# Surrogate-model predictions for known or invented materials (not simulated directly)

## In0.5Ga0.5P0.4375Sb0.5625/AlAs1−xSbx (x = 0.375) heterostructure (substrate: GaAs0.3125Sb0.6875(001))
ML-HSE06 + SOC results
remark: this method failed a lab check
electron barrier from the first layer into the second: 0.28 eV

## InxGa1−xSb (x = 0.25)/In0.0625Al0.9375As0.375Sb0.625 heterostructure (substrate: AlAs(001))
ML-HSE06 + SOC results
remark: this method failed a lab check
electron barrier from the first layer into the second: 0.02 eV

## In0.5625Ga0.4375As/CdS on InP(110)
ML-HSE06 + SOC results
remark: this method failed a lab check
electron barrier from the first layer into the second: 0.08 eV

## InxAl1−xAs (x = 0.4375)/InP1−xSbx (x = 0.375) heterostructure (substrate: InP(110))
ML-HSE06 + SOC results
remark: this method failed a lab check
electron barrier from the first layer into the second: -0.24 eV

## InxGa1−xAs (x = 0.0625)/In0.5625Al0.1875Ga0.25As heterostructure (substrate: ZnS0.625Te0.375(110))
ML-HSE06 + SOC results
remark: this method failed a lab check
electron barrier from the first layer into the second: -0.09 eV

## Al0.4375Ga0.5625As/MgS on GaAs(001)
ML-HSE06 + SOC results
remark: this method failed a lab check
electron barrier from the first layer into the second: 0.05 eV

## InxGa1−xAs (x = 0.375)/AlAs1−xSbx (x = 0.3125) heterostructure (substrate: AlAs0.375Sb0.625(001))
ML-HSE06 + SOC results
remark: this method failed a lab check
electron barrier from the first layer into the second: 0.80 eV

## GaAs1−xSbx (x = 0.9375)/Al0.625Ga0.375As0.625Sb0.375 heterostructure (substrate: InP(001))
ML-HSE06 + SOC results
remark: this method failed a lab check
electron barrier from the first layer into the second: 0.09 eV

## AlxGa1−xN (x = 0.1875)/In0.25Al0.6875Ga0.0625N heterostructure (substrate: GaN(0001))
ML-HSE06 + SOC results
remark: this method failed a lab check
electron barrier from the first layer into the second: -0.18 eV

## In0.5625Ga0.4375As/In0.375Al0.625As0.125Sb0.875 on InP(001)
ML-HSE06 + SOC results
remark: this method failed a lab check
electron barrier from the first layer into the second: 0.92 eV

## MgS1−xSex (x = 0.8125)/AlAs1−xPx (x = 0.5) heterostructure (substrate: In0.25Al0.75As(001))
ML-HSE06 + SOC results
remark: this method failed a lab check
electron barrier from the first layer into the second: -0.45 eV

## GaAs/Si1−xGex (x = 0.28125) heterostructure (substrate: Si0.375Ge0.625(001))
ML-HSE06 + SOC results
remark: this method failed a lab check
electron barrier from the first layer into the second: -0.41 eV

## InP0.6875Sb0.3125/AlSb on InP(001)
ML-HSE06 + SOC results
remark: this method failed a lab check
electron barrier from the first layer into the second: 0.64 eV

## InxAl1−xAs (x = 0.1875)/In0.625Al0.3125Ga0.0625As0.1875P0.8125 heterostructure (substrate: InP(001))
ML-HSE06 + SOC results
remark: this method failed a lab check
electron barrier from the first layer into the second: -0.15 eV

## Zn0.25Mg0.75Se0.75Te0.25/In0.625Ga0.375As0.875Sb0.125 heterostructure (substrate: In0.49Ga0.51As(001))
ML-HSE06 + SOC results
remark: this method failed a lab check
electron barrier from the first layer into the second: -1.00 eV

## In0.4375Al0.375Ga0.1875As/AlAs on InP(001)
ML-HSE06 + SOC results
remark: this method failed a lab check
electron barrier from the first layer into the second: 0.23 eV

## InAs1−xPx (x = 0.4375)/In0.625Al0.375As0.4375P0.5625 heterostructure (substrate: AlAs0.6875Sb0.3125(001))
ML-HSE06 + SOC results
remark: this method failed a lab check
electron barrier from the first layer into the second: 0.58 eV

## Zn0.3125Cd0.6875Se/In0.0625Al0.0625Ga0.875As on GaAs(110)
ML-HSE06 + SOC results
remark: this method failed a lab check
electron barrier from the first layer into the second: 0.39 eV

## InAs/In0.125Al0.875As0.9375P0.0625 on GaAs(001)
ML-HSE06 + SOC results
remark: this method failed a lab check
electron barrier from the first layer into the second: 0.80 eV

## In0.75Ga0.25As0.5Sb0.5/In0.8125Al0.1875As0.8125P0.1875 heterostructure (substrate: InAs(110))
ML-HSE06 + SOC results
remark: this method failed a lab check
electron barrier from the first layer into the second: -0.14 eV

## AlAs1−xSbx (x = 0.3125)/InP heterostructure (substrate: In0.25Ga0.75As(001))
ML-HSE06 + SOC results
remark: this method failed a lab check
electron barrier from the first layer into the second: -0.43 eV

## In0.1875Al0.8125As0.5625Sb0.4375/InAs1−xPx (x = 0.375) heterostructure (substrate: Hg0.0625Cd0.9375Se(110))
ML-HSE06 + SOC results
remark: this method failed a lab check
electron barrier from the first layer into the second: -1.03 eV

## In0.3125Al0.4375Ga0.25N/AlxGa1−xN (x = 0.3125) heterostructure (substrate: Al0.3125Ga0.6875N(0001))
ML-HSE06 + SOC results
remark: this method failed a lab check
electron barrier from the first layer into the second: 0.81 eV

## In0.5625Al0.4375As0.3125Sb0.6875/AlAs1−xSbx (x = 0.875) heterostructure (substrate: Al0.8125Ga0.1875Sb(001))
ML-HSE06 + SOC results
remark: this method failed a lab check
electron barrier from the first layer into the second: 0.44 eV

## AlxGa1−xN (x = 0.1875)/In0.0625Al0.6875Ga0.25N heterostructure (substrate: GaN(0001))
ML-HSE06 + SOC results
remark: this method failed a lab check
electron barrier from the first layer into the second: 0.39 eV

## MgS/CdS heterostructure (substrate: InP(110))
ML-HSE06 + SOC results
remark: this method failed a lab check
electron barrier from the first layer into the second: -1.27 eV

## In0.3125Al0.6875As/In0.5625Ga0.4375As on GaAs(001)
ML-HSE06 + SOC results
remark: this method failed a lab check
electron barrier from the first layer into the second: -0.65 eV

## AlxGa1−xP (x = 0.125)/GaAs1−xSbx (x = 0.8125) heterostructure (substrate: AlAs0.1875P0.8125(001))
ML-HSE06 + SOC results
remark: this method failed a lab check
electron barrier from the first layer into the second: -0.13 eV

## In0.0625Al0.9375As0.4375P0.5625/In0.5Al0.5As0.25P0.75 heterostructure (substrate: GaAs(001))
ML-HSE06 + SOC results
remark: this method failed a lab check
electron barrier from the first layer into the second: 0.28 eV

## AlxGa1−xAs (x = 0.3125)/AlP heterostructure (substrate: GaAs(001))
ML-HSE06 + SOC results
remark: this method failed a lab check
electron barrier from the first layer into the second: -0.58 eV

## Zn0.375Cd0.625S/Al0.4375Ga0.5625As on Ge(110)
ML-HSE06 + SOC results
remark: this method failed a lab check
electron barrier from the first layer into the second: 0.80 eV

## In0.0625Al0.8125Ga0.125N/Al0.0625Ga0.9375N on AlN(0001)
ML-HSE06 + SOC results
remark: this method failed a lab check
electron barrier from the first layer into the second: -0.70 eV